Machine-learning estimates, not calculations

[estimated r2SCAN+rVV10] R-3c Ni3C(01-12) on Pm-3m CoAl(110): work of interfacial separation = 4.28 J m-2
[estimated r2SCAN+rVV10] CsAu (100)/MgO (100): work of interfacial separation = 0.39 J m-2
[estimated r2SCAN+rVV10] ScS (100)/Ca (110): work of interfacial separation = 0.76 J m-2
[estimated r2SCAN+rVV10] Pnma LaFeO3(100) on R-3m RbSmO2(10-14): work of interfacial separation = 0.95 J m-2
[estimated r2SCAN+rVV10] Al3Sc (111) bonded to BaSO4 (100) (remark: this method failed a lab check: a work of adhesion's change between two substrates): work of separation (WoS) = 0.69 J m-2
[estimated r2SCAN+rVV10] Cd (0001) bonded to brookite-structured TiO2 (001) (remark: this method failed a lab check: a work of adhesion's change between two substrates): work of separation (WoS) = 0.51 J m-2
[estimated r2SCAN+rVV10] Fm-3m Au(100) on P4/mmm MnPd(110): work of interfacial separation = 3.02 J m-2
[estimated r2SCAN+rVV10] monoclinic MoO2 (100)/CuInS2 (103) (remark: this method failed a lab check: work of separation): work of interfacial separation = 1.21 J m-2
[estimated r2SCAN+rVV10] Rh (111)/Nb21S8 (110): work of interfacial separation = 5.22 J m-2
[estimated r2SCAN+rVV10] PdCoO2 (0001)/KErTe2 (10-14) (remark: this method failed a lab check: work of separation): work of interfacial separation = 2.26 J m-2
[estimated r2SCAN+rVV10] LaSe (100)/SiC (100) (F-43m) (remark: this method failed a lab check: work of separation): work of interfacial separation = 3.39 J m-2
[estimated r2SCAN+rVV10] CrB (010)/Ca2SnO4 (111) (remark: this method failed a lab check: work of separation): work of interfacial separation = 2.05 J m-2
[estimated r2SCAN+rVV10] Sr (10-11)/SiC (110) (F-43m) (remark: this method failed a lab check: work of separation): work of interfacial separation = 2.09 J m-2
[estimated r2SCAN+rVV10] PbZrO3 (001)/orthorhombic BaTiO3 (100): work of interfacial separation = 2.5 J m-2
[estimated r2SCAN+rVV10] Sc5Ge3 (0001)/La2O2Te (101) (remark: this method failed a lab check: work of separation): work of interfacial separation = 1.53 J m-2
[estimated r2SCAN+rVV10] Pna21 ZnGeN2(100) on C2/m HgCdO2(100): work of interfacial separation = 1.38 J m-2